# ML estimates for materials that may not exist (not calculations)

non-crystalline SnO₂–Al₂O₃–SiO₂ (64 mol% SnO₂, 14.3 mol% Al₂O₃, 21.7 mol% SiO₂) by ML-r2SCAN with HSE06's shift (remark: a learned potential made the glass; this method failed a lab check) → estimated E_g (Tauc) 3.1 eV
Mg₂SeTe₃Zn₂ (#5), Vac_Te, in the growth that favours it most by ML-r2SCAN+rVV10 with HSE06 band edges (remark: further charges may be stable) → defect formation energy with E_F halfway between the VBM and CBM 2.6 eV